Compound	Symmetry	Theory	Energy of cohesion [eV/atom]
Ba3 Ca7 Os1	P42/mnm, No. 136	ML-r²SCAN	2.58
O3 Sn7	Cmmm, No. 65	ML-r²SCAN	3.82